Estimates for ideal, clean interfaces

Formula	Functional	Remark	Work of separation [J/m^2]
I4/mcm Mo2B(211) on Cmcm LaRh(001)	surrogate r2SCAN+rVV10	-	2.99
CuPd(110)/ZnAl2O4(001)	surrogate r2SCAN+rVV10	this method failed a lab check: a work of adhesion's change between two substrates	1.32
CoGe(001) on Ca(110)	surrogate r2SCAN+rVV10	-	2.47
Ta2C(0001) on Mo3B2(110)	surrogate r2SCAN+rVV10	-	5.92
I4/mmm Mn3Ga(001) on I41/amd YSi2(101)	surrogate r2SCAN+rVV10	-	2.97
Li(110) on V-ended VB2(0001) (aluminium diboride structure)	surrogate r2SCAN+rVV10	this method has passed no lab check, and failed one on pairs that react	2.13
Ni(111)/Al2SiO5(001)	surrogate r2SCAN+rVV10	this method failed a lab check: a work of adhesion's change between two substrates	1.08
ThSiO4(110) on ZrGeO4(001)	surrogate r2SCAN+rVV10	-	1.46